Output of a DFT surrogate for known or invented materials (not calculations).

We ran ML-r2SCAN with HSE06 band edges on Zr5Ge3 on CdSe(10-10) (remark: this method failed a lab check) and found that its electron barrier is -0.3 eV.
When ScRh3 on AlGaN2(0001) is calculated with ML-r2SCAN with HSE06 band edges (remark: this method failed a lab check), the electron barrier is 2.2 eV.
We ran ML-r2SCAN with HSE06 band edges on the Nb₂AlC/AlGaN₂(0001) contact (remark: this method failed a lab check) and found that its electron barrier is 1.6 eV.
When the Er₃Si₅/4H-SiC(0001) contact is calculated with ML-r2SCAN with HSE06 band edges (remark: this method failed a lab check; 4f levels left out), the electron barrier is 1.3 eV.
When the Cr₃Ge/InGaP₂(110) contact is calculated with ML-r2SCAN with HSE06 band edges (remark: this method failed a lab check), the electron barrier is 0.8 eV.
We ran ML-r2SCAN with HSE06 band edges on the CrSi/6H-SiC(0001̄) contact (remark: this method failed a lab check) and found that its electron barrier is 1.2 eV.
When PtGe on c-BN(110) is calculated with ML-r2SCAN with HSE06 band edges (remark: this method failed a lab check), the electron barrier is 2.7 eV.
When the HfRu/Si(111) contact is calculated with ML-r2SCAN with HSE06 band edges (remark: this method failed a lab check), the electron barrier is 0.4 eV.
When the ZrOs/Si(111) contact, with Ag segregated at the interface is calculated with ML-r2SCAN with HSE06 band edges (remark: this method failed a lab check), the electron barrier is 0.4 eV.
When the CoAl/Si(001) contact is calculated with ML-r2SCAN with HSE06 band edges (remark: this method failed a lab check), the electron barrier is 0.5 eV.
We ran ML-r2SCAN with HSE06 band edges on the HfMo₂/diamond(001) contact (remark: this method failed a lab check) and found that its electron barrier is 4.0 eV.
When the RhSb/c-BN(001) contact is calculated with ML-r2SCAN with HSE06 band edges (remark: this method failed a lab check), the electron barrier is 3.5 eV.
When the Hf₄CuSi₄/diamond(001) contact is calculated with ML-r2SCAN with HSE06 band edges (remark: this method failed a lab check), the electron barrier is 3.9 eV.
When the Nb₂Se₃/CdS(101̄0) contact is calculated with ML-r2SCAN with HSE06 band edges (remark: this method failed a lab check), the electron barrier is 0.4 eV.
We ran ML-r2SCAN with HSE06 band edges on the ZrZn₂/InP(110) contact (remark: this method failed a lab check) and found that its electron barrier is 0.2 eV.
We ran ML-r2SCAN with HSE06 band edges on the VP/ZnTe(001) contact (remark: this method failed a lab check) and found that its electron barrier is 1.4 eV.